Provenance: each value below was estimated by a machine-learned model emulating the named method, and none was calculated or measured. Some random noise has been added.

The relaxed adhesion energy (work per area to split the interface, minimized over which surface keeps the impurity) obtained with estimated r2SCAN+rVV10 for an interface holding an amount of Cl equivalent to 1/3 ML between Sn(100) and TaSi<sub>2</sub>(10-11) (remark: this method has passed no lab check, and failed one on pairs that react) is 1.0 J/m2.
For the Ge_Si substitutional defect in the interfacial region of HfGe/Si(111) (remark: an idealized interface), the segregation energy (dopant energy at the best interface site minus that inside the semiconductor) at the estimated DFT (r2SCAN) level of theory is -0.13 eV.
The predicted relaxed adhesion energy (work per area to split the interface, minimized over which surface keeps the impurity) for an overlayer of Al(111) on HfC(110) with S at an areal density of 6.0 nm^-2 at the buried interface (remark: not checked against measurements), using estimated DFT (r2SCAN), is 1.91 J/m2.
At the estimated DFT (r2SCAN) level, the separation energy per unit area (after relaxation, impurity kept on the side that minimizes the energy) for the Ga(010)-on-CoSi(001) interface carrying 11.5 atoms of F per square nanometre (remark: not checked against measurements) is 0.9 J/m2.
For a system consisting of the amorphous Y<sub>0.8</sub>Ta<sub>0.2</sub>O<sub>1.7</sub>/SiGe<sub>3</sub>(001) interface with one Al atom in place of a host Si atom (remark: an idealized interface; a learned potential made the glass), the estimated DFT (r2SCAN) segregation energy (best interface site versus semiconductor bulk, negative values favour pile-up) is about 0.0 eV.
The entry for P on La's site next to interstitial Na in hexagonal La2O3 (P-3m1) records the estimated hybrid DFT (HSE06) binding energy (positive if they attract) (between neutral defects) as 1.1 eV.
The predicted binding energy of the complex (neutral pair from neutral constituents, positive if bound) for the tungsten-platinum pair (W_{Zr}–Pt_{i}) in baddeleyite (ZrO2), using estimated hybrid DFT (HSE06), is 3.0 eV.
Question: For Na(110) on Ti-terminated Ti<sub>5</sub>Si<sub>3</sub>(10-11) with C at 1.00 monolayer coverage where the two meet (remark: not checked against measurements), what is the relaxed adhesion energy (work per area to split the interface, minimized over which surface keeps the impurity) in estimated DFT (r2SCAN)? Answer: 0.9 J/m2.
Question: For a single Ti interstitial in the interfacial region of ErBi/Si(110) (remark: an idealized interface), what is the segregation energy per atom (most stable interface position minus a position inside the semiconductor) in estimated DFT (r2SCAN)? Answer: -1.5 eV.
For LaAlO<sub>3</sub>(10-14) covered first with an amount of C equivalent to 0.25 ML and then with W(110) (remark: not checked against measurements), the relaxed interfacial work of separation at the estimated DFT (r2SCAN) level of theory is 1.5 J/m2.
For the Mn–Sc complex (Mnᵢ–Scᵢ) in ZnTe (F4̄3m, #216), the association energy (isolated defects minus complex) for neutral defects expected from estimated hybrid DFT (HSE06) is 1.0 eV.
Result for an extra Pd atom between lattice sites at the Si(111) face beneath a layer of Fe<sub>3</sub>Si (D03) (remark: an idealized interface), estimated DFT (r2SCAN) level, bulk-to-interface segregation energy: about -1.9 eV.
For a nearest-neighbor Br_Si–Ag_i pair in zinc-blende Si0.5Ge0.5 (F-43m, ordered mixed crystal), estimated hybrid DFT (HSE06) gives the complex binding energy (neutral defects, positive means attraction) as 1.7 eV.
[estimated hybrid DFT (HSE06)] The binding energy for neutral defects (energy released on pairing) for Sb on Si's site next to vanadium on Si's site in diamond cubic Si (Fd-3m) is 1.1 eV.
Here the interstitial detachment energy (cost of moving the added interstitial far from the cluster, all species neutral) for diamond cubic Si (Fd-3m) containing the B interstitial attached to a vacancy with three Te on neighbouring lattice sites is given by estimated hybrid DFT (HSE06) as about 1.7 eV.
Estimated DFT (r2SCAN) puts the bulk-to-interface transfer energy (dopant energy at the best interface site minus that in the semiconductor) for the YPb<sub>3</sub>/Ge(001) heterointerface hosting a single Bi atom replacing Ge (remark: an idealized interface) at -1.7 eV.
Estimated hybrid DFT (HSE06) binding energy for neutral pair from neutral constituents (positive if bound) for the tellurium-aluminum pair (Te$_{O}$–Al$_{i}$) in copper(I) oxide (Pn$\bar{3}$m): 0.8 eV.
